ML estimates for known or invented materials (not first-principles results)

[ML-r²SCAN] Sr3MgSn8 [R3m]: plasma frequency = 2.86 eV
[ML-r²SCAN+rVV10] monoclinic WSb2O6 [C2/m]: predicted band gap = 1.80 eV